Surrogate-model predictions

| crystal | space group | system | method | result |
|---|---|---|---|---|
| beta-Ga2O3 | C2/m | Y_Ga-O_i pair | ML-HSE06 | binding energy in the neutral charge state 0.42 eV |
| monoclinic HfO2 | - | Cr_i-Li_i complex | ML-HSE06 | binding energy of the neutral pair 1.11 eV |
| Hf0.5Zr0.5O2 in hafnia's polar orthorhombic form, with Hf and Zr in alternate (001) planes | - | single Zn atom replacing Zr with Li substituting for Hf as its nearest neighbour | ML-estimated HSE06 | stabilization energy of the pair in Li_Hf(-1) + Zn_Zr(-2) → Li_Hf–Zn_Zr(-3) 0.43 eV |
| monoclinic ZrO2 | P21/c | Ba in place of one Zr atom paired with substitutional Te on the O sublattice | surrogate HSE06 | binding energy (positive if they attract) (Fermi level at mid-gap) 0.84 eV |
| hafnon, HfSiO4 | - | extra Cl atom between lattice sites adjacent to interstitial N | ML-predicted HSE06 | binding energy (positive if they attract) (Cl_i(+1) + N_i(+3) → Cl_i–N_i(+4)) -0.63 eV |
| quartz (SiO2) | P3221 | Nb on the Si site next to a missing Si atom | ML-HSE06 | binding energy at E_F = the valence band's top 2.12 eV |
| diamond cubic Si | - | B_Si substitution next to S on the Si site | surrogate HSE06 | binding energy when E_F lies at the valence band's top 0.8 eV |
| 4H-SiC | - | substitutional Al on the Si site paired with a single Cu interstitial at nearest-neighbour distance | ML-HSE06 | binding energy (positive if they attract) (between neutral defects) 3.41 eV |